Properties predicted by machine learning for real and hypothetical materials:

crystal  symmetry  system  theory  energy cost of swapping two nearby atoms [eV]
Ti2Sc2O7  Fd-3m  Ti–Sc exchange defect, charge: 0  ML-r²SCAN  1.2
BiMoO4  C2  Bi and Mo on each other's sites, charge: 0  ML-r²SCAN  2.2